ML-BEEF-vdW, on RPBE's structures predicts that the (114) surface of YTi2Co2 in I4/mmm has a BEEF-vdW sulfur adsorption energy E_ads of -3.4 eV.